Learned estimates of DFT results for real and hypothetical materials (not simulated directly).

| Compound | Symmetry | Theory | Volume per atom [A^3/atom] |
|---|---|---|---|
| Zr<sub>2</sub>NbCrSe<sub>2</sub>S | I4/mcm, tetragonal | ML-r²SCAN | 19.2 |
| Zr6Sc2NbI6Br12 | P-1 | ML-r2SCAN+rVV10 | 30.2 |
| La<sub>2</sub>Cu<sub>2</sub>O<sub>2</sub>TeS | P4mm, tetragonal | ML-r²SCAN | 18.9 |
| K<sub>2</sub>LiTa<sub>3</sub>O<sub>9</sub> | P-3, trigonal | ML-r²SCAN | 13.2 |
| Sn<sub>2</sub>TeSe | Pmc2<sub>1</sub>, orthorhombic | ML-r2SCAN+D4 | 30.3 |
| Rb<sub>6</sub>FeBr<sub>2</sub>Cl<sub>6</sub> | Fm-3m, cubic | ML-r2SCAN+U+rVV10 | 35.0 |
| Al<sub>2</sub>TaPd<sub>3</sub>Sb<sub>3</sub> | Cc, monoclinic | ML-r²SCAN | 20.4 |
| NaCdAlF<sub>6</sub> | Pnma, orthorhombic | ML-r2SCAN+D4 | 12.4 |